Learned estimates of DFT results for known or invented materials.

compound	functional	interface energy [J/m²]
MgPd contact on GaN(10-10)	ML-r2SCAN meta-GGA	1.30